Nd3Dy3Te3Mo2 (P4/mmm), neutral Nd vacancy, Nd-rich; ML-r2SCAN; energy of formation 1.91 eV
Bi4 In7 Se18 Tl1 (Pm), neutral V$_{Se}$, selenium chemical potential at its upper limit; ML-r2SCAN; energy of formation 0.71 eV
P1 Si1 Tc1 W1 (Pmm2), neutral V$_{Si}$, silicon chemical potential at its upper limit; ML-r2SCAN; energy of formation 2.54 eV
Al2Ga2PN3 (Pna21), neutral N vacancy, N-rich; ML-r2SCAN; energy of formation 4.90 eV
Fe1 La1 Sn2 (P6$_{2}$22), neutral V$_{La}$, lanthanum chemical potential at its upper limit; ML-r2SCAN; energy of formation 3.44 eV
C$_{12}$H$_{10}$Cl$_{2}$N$_{6}$O$_{8}$ (P$\bar{1}$), neutral V$_{H}$, hydrogen chemical potential at its upper limit; ML-r2SCAN; energy of formation 1.83 eV
AlAgSnTe5Se3 (P-1), neutral Al vacancy, Al-rich; ML-r²SCAN+rVV10; energy of formation 2.81 eV
In4 La5 Y1 (P4/mmm), neutral V$_{Y}$, yttrium chemical potential at its upper limit; ML-r2SCAN; energy of formation 1.06 eV
Al4 O8 Si1 (C2/m), neutral V$_{Al}$, aluminum chemical potential at its upper limit; ML-r2SCAN; energy of formation 12.51 eV
C1 Hf2 In1 Ti1 (P4/mmm), neutral V$_{C}$, carbon chemical potential at its upper limit; ML-r2SCAN; energy of formation 2.43 eV
Cu2HgTe3 (Imm2), neutral Te vacancy, Te-rich; ML-r²SCAN+rVV10; energy of formation 1.22 eV
La1 O9 Sb3 (Cmcm), neutral V$_{O}$, oxygen chemical potential at its upper limit; ML-r2SCAN; energy of formation 3.31 eV
CuP2O6 (P3m1), neutral Cu vacancy, Cu-rich; ML-r2SCAN; energy of formation 4.44 eV
Cu1 Pt1 W1 (Imm2), neutral V$_{Cu}$, copper chemical potential at its upper limit; ML-r2SCAN; energy of formation 1.46 eV
Cd2 In2 Pt2 Ru1 (Pm), neutral V$_{Pt}$, platinum chemical potential at its upper limit; ML-r2SCAN; energy of formation 1.01 eV
N5 Zr8 (P$\bar{4}$m2), neutral V$_{N}$, nitrogen chemical potential at its upper limit; ML-r2SCAN; energy of formation 3.48 eV
Cu3 O8 Ta2 (P$\bar{1}$), neutral V$_{O}$, oxygen chemical potential at its upper limit; ML-r2SCAN; energy of formation 3.03 eV
Ba3 O6 Sc2 (I4/mmm), neutral V$_{Sc}$, scandium chemical potential at its upper limit; ML-r2SCAN; energy of formation 12.12 eV
Au1 Mn3 N1 (Pm$\bar{3}$m), neutral V$_{N}$, nitrogen chemical potential at its upper limit; ML-r²SCAN+D4; energy of formation 2.20 eV
Ca6CdHgSe6S2 (Cmce), neutral Se vacancy, Se-rich; ML-r²SCAN+rVV10; energy of formation 1.98 eV
Y5Ge2Bi (I4/mcm), neutral Bi vacancy, Bi-rich; ML-r2SCAN; energy of formation 3.95 eV
Rh3InN4 (Pm), neutral N vacancy, N-rich; ML-r2SCAN; energy of formation -0.05 eV
Ac1 Cu1 (P6$_{3}$/mmc), neutral V$_{Cu}$, copper chemical potential at its upper limit; ML-r2SCAN; energy of formation 0.63 eV
Li4 Na2 O12 W3 (P2$_{1}$), neutral V$_{O}$, oxygen chemical potential at its upper limit; ML-r²SCANh; energy of formation 5.04 eV
As4 C1 N3 Rb1 (Cmcm), neutral V$_{N}$, nitrogen chemical potential at its upper limit; ML-r2SCAN; energy of formation 1.86 eV
As2 Ba1 Pd2 (I4/mmm), neutral V$_{Ba}$, barium chemical potential at its upper limit; ML-r2SCAN; energy of formation 4.14 eV
Au1 Ni4 (I4/m), neutral V$_{Ni}$, nickel chemical potential at its upper limit; ML-r2SCAN; energy of formation 0.86 eV
Cr1 Nb3 Se6 (Cm), neutral V$_{Cr}$, chromium chemical potential at its upper limit; ML-r2SCAN; energy of formation 0.75 eV
Sn43 Y12 Zr24 (Cmm2), neutral V$_{Sn}$, tin chemical potential at its upper limit; ML-r2SCAN; energy of formation 0.63 eV
Ag2 Mg1 Si1 Te4 (I$\bar{4}$), neutral V$_{Ag}$, silver chemical potential at its upper limit; ML-r2SCAN; energy of formation 0.50 eV
Mg2 V3 (R$\bar{3}$c), neutral v$_{Mg}$, magnesium chemical potential at its upper limit; ML-r2SCAN; energy of formation 1.65 eV
As3 Nd1 O16 P4 (P2$_{1}$/m), neutral V$_{P}$, phosphorus chemical potential at its upper limit; ML-r2SCAN; energy of formation 9.50 eV